Estimates, from a fitted model

ML-estimated energy gap [eV]:
CsDyCd0.96Zn0.04S3: 3.16
BaTi0.8Zr0.2S3 (P6_3/mmc, No. 194): 0.55
AgBr0.2Cl0.8: 2.91
H8NNa9: 3.80
Ir2ZrS6 (C2/m, No. 12): 1.43
SnCdSrS4 (Ama2, No. 40): 2.71
Hf0.1Ti0.9Se2: 0.08
In0.99Ga0.01As0.98P0.02: 0.44
Ba0.95Sr0.05Ga2GeS6: 3.34
AgIn0.86Cs0.14Se2: 1.38
Sr1.359Ba0.453H2.618Br: 3.17
Lu0.6Yb2.4Mg0.5SiS7: 2.11
Tl9SbSe6: 0.69
Mo3B9S22: 2.38
Ca2.97Sr0.03AsN: 1.47
Pr0.75Nd0.25Er3S6: 2.25